| crystal | space group | system | functional | remark | result |
|---|---|---|---|---|---|
| rhombohedral Mg₉Al₈Ag₁₃ intermetallic | R-3 | - | ML-DFT-r2SCAN | - | plasma frequency 4.75 eV |
| amorphous P56S44 oxide | - | - | ML-r2SCAN with HSE06's shift | a learned potential made the glass; this method failed a lab check | predicted Tauc gap 6.69 eV |
| zirconium diselenide monolayer/iridium ditelluride interface | - | - | ML-r2SCAN+rVV10 | - | unrelaxed work of separation W_sep 0.30 J/m2 |
| strontium(111) on FeB-type hafnium monosilicide (111) | - | - | ML-r2SCAN+rVV10 | this method failed a lab check | interfacial work of separation 1.68 J/m2 |
| hexagonal IrCuGa intermetallic | P-6m2 | (10-13) facet | ML-DFT-r2SCAN | - | γ_surf 1.69 J/m2 |
| rhombohedral Na₉Co₄Mo₅O₂₄(PO₄) | R3m | - | ML-r2SCAN+U | - | formation enthalpy -1.98 eV atom⁻¹ |
| NaAg16Cu7P8S32 | I-4 | - | ML-r2SCANh | - | predicted E_g 2.26 eV |
| tetragonal Nb₅CrMn₂ intermetallic | P-4m2 | - | ML-DFT-r2SCAN | - | rigidity modulus 70 GPa |
| tetragonal Sc₈AlIn₇S₂₄ (scandium aluminum indium sulfide) | I4mm | - | ML-DFT-r2SCAN | without LO-TO splitting | highest optical phonon frequency at Γ 427 cm^-1 |
| Al₀.₅₆₂₅Ga₀.₄₃₇₅As₀.₁₈₇₅P₀.₈₁₂₅/AlAs₁₋ₓPₓ (x = 0.5625) heterojunction, (001) orientation, at the in-plane lattice constant of GaAs | - | - | ML-HSE06 + SOC | this method failed a lab check | valence band offset (first layer relative to the second layer) 0.19 eV |
| monoclinic Cs₃Bi₂CuCd₃Zn₃Fe₂S₁₃ | Cm | - | ML-DFT-r2SCAN | - | predicted E_g 0.72 eV |
| a-Ta-Y-C (29 at.% Y and 11 at.% C, balance Ta, mass density 3.087 g cm⁻³) | - | - | ML-r2SCAN+rVV10 | a learned potential made the glass | elastic modulus 148 GPa |
| a-Ni-Si-Zr (18 at.% Si and 7 at.% Zr, balance Ni) | - | - | ML-DFT-r2SCAN | a learned potential made the glass | formation energy -0.32 eV atom⁻¹ |
| orthorhombic La₆Cu₂Au intermetallic | Immm | - | ML-DFT-r2SCAN | - | bulk modulus B 39.5 GPa |
| Pnnm OsAs2(010) on P2/c InTaO4(010) | - | - | ML-r2SCAN+rVV10 with HSE06 band edges | - | valence band offset (film relative to the substrate) 2.45 eV |
| rhombohedral Cr₂As₂O₁₁ | R-3m | - | ML-r2SCAN+U | - | rigidity modulus 28.9 GPa |
| tetragonal GdNZr₆O₁₆ | I-4m2 | - | ML-DFT-r2SCAN | - | formation enthalpy -3.15 eV atom⁻¹ |
| monoclinic AgGa(SeO₄)₂ | C2/m | - | ML-DFT-r2SCAN | - | conduction-band effective mass 0.43 mₑ |
| orthorhombic thallium calcium chloride | Pnma | - | ML-r2SCAN+rVV10 | - | predicted E_g 4.62 eV |
| C8H6N2O4 | C2221 | interstitial H, in the growth that favours it most | ML-r2SCAN with HSE06 band edges | further charges may be stable | E_form (E_F at midgap) 1.17 eV |
| Bi₃Ru in contact with a-HfO₂, with 4.5 O/nm² at the interface | - | - | ML-DFT-r2SCAN | a learned potential made the glass | unrelaxed work of separation 1.76 J/m2 |
| orthorhombic Ra₂MgSeO₆ | C222 | - | ML-DFT-r2SCAN | - | formation enthalpy -2.15 eV atom⁻¹ |
| orthorhombic SrB₄ (strontium boride) | Pnma | - | ML-DFT-r2SCAN | - | bulk modulus B 136 GPa |
| monoclinic Sr₃In₃Sn intermetallic | C2/m | - | ML-DFT-r2SCAN | - | formation enthalpy -0.60 eV atom⁻¹ |
| In₀.₈₇₅Al₀.₁₂₅As₀.₈₁₂₅Sb₀.₁₈₇₅/In₀.₃₇₅Ga₀.₆₂₅As₀.₅₆₂₅Sb₀.₄₃₇₅ heterojunction, (001) orientation, at the in-plane lattice constant of GaSb | - | - | ML-HSE06 + SOC | this method failed a lab check | valence band offset (first layer relative to the second layer) -0.25 eV |
| monoclinic Sn₃Al intermetallic | P2₁/m | - | ML-DFT-r2SCAN | - | average linear thermal expansion coefficient at 300 K 12.2 ppm/°C |
| monoclinic Sc₂₁Cu₅Si₂S₂₅ | Cm | - | ML-DFT-HSE06 | - | predicted E_g 0.07 eV |
| a-Fe-Co-B (42 at.% Co and 9 at.% B, balance Fe) | - | - | ML-DFT-r2SCAN | a learned potential made the glass | formation energy 0.06 eV atom⁻¹ |
| monoclinic BeSnAsP | Cc | C_As | ML-DFT-HSE06 | further charges may be stable | (0/-) thermodynamic transition level above the valence band edge 0.02 eV |
| hexagonal CaCu₂Cd₃ intermetallic | P6/mmm | - | ML-DFT-PBEsol | - | room-temperature resistivity 10.0 micro-ohm cm |
| Fm-3m NaBr(100) on P312 SrGeTeO6(11-20), fit 2 | - | - | ML-r2SCAN+rVV10 | this method failed a lab check | interfacial work of separation 0.54 J/m2 |
| Tl2Si2Se5 | Cmcm | Sn on Tl's site, in the growth that favours it most | ML-r2SCAN+rVV10 with HSE06 band edges | further charges may be stable | E_form (E_F at midgap) 0.69 eV |